All results below come from a machine-learned surrogate that estimates what the named method would give; none is a calculation or measurement. Some random noise has been added.

This section concerns the Ag–Ru complex (Ag<sub>Ge</sub>–Ru<sub>i</sub>) in diamond-cubic germanium (No. 227), whose binding energy (positive if they attract) (between neutral defects) in ML-predicted HSE06 is 1.8 eV.
What does ML-predicted HSE06 give for the E$_b$ (neutral pair from neutral constituents, > 0 is attractive) of a Bi–Ti defect pair (Bi$_{P}$–Ti$_{i}$) in ZB InP? 0.4 eV.
In the case of interstitial Ni at the junction of Re and Si(110) (remark: an idealized interface), the minimum segregation energy (interface minus semiconductor interior, at the most favourable site) from ML-predicted r2SCAN is about -1.24 eV.
Q: What is the ML-predicted HSE06 pairing energy (neutral pair from neutral constituents, > 0 is attractive) for the B-Sc pair ($\mathrm{B_{Si}}$–$\mathrm{Sc_{i}}$) in diamond cubic Si? A: 2.02 eV.
With exchange and correlation described by ML-predicted HSE06, the E_b (neutral defects, isolated defects minus complex) for Re on Si's site next to interstitial Hf in diamond cubic Si (Fd-3m) is 2.0 eV.
With exchange and correlation described by ML-predicted r2SCAN, the segregation energy (negative when the best interface site is more stable than a site inside the semiconductor) for substitutional Ga on the Si site at an interface site in the TiGe₂/Si(111) stack (remark: an idealized interface) is -1.2 eV.
